ML estimates for possibly hypothetical materials (not simulated directly):

LiSr4SiS4 (Pban, no. 50) / ML-r2SCAN+rVV10 / modulus of elasticity in shear: 31 GPa
ScTiMnIn3N6 (P-1, no. 2) / ML-r²SCAN / modulus of elasticity in shear: 87 GPa
YSc3Sb2P2 (P-42m, no. 111) / ML-r2SCAN+rVV10 / modulus of elasticity in shear: 43 GPa
Pd2AuIn3 (R-3m, no. 166) / ML-r²SCAN / modulus of elasticity in shear: 29 GPa